Surrogate-model predictions

When orthorhombic V₆Si₅(110) on orthorhombic CaTiO₃(001) is calculated with estimated r2SCAN+rVV10 (remark: this method failed a lab check: work of separation), the work of separation is 1.53 J m-2.
We ran estimated r2SCAN+rVV10 on tetragonal ZrSiS(001) on cubic ScSb(100) and found that its work of separation is 0.45 J m-2.
We ran estimated r2SCAN+rVV10 on Fd-3m SrPd2(111) on I-42m Cu2HgGeS4(103) (remark: this method failed a lab check: work of separation) and found that its work of separation is 1.9 J m-2.
We ran estimated r2SCAN+rVV10 on Cmc21 WP2(010) on Pa-3 PdAs2(100) and found that its work of separation is 1.43 J m-2.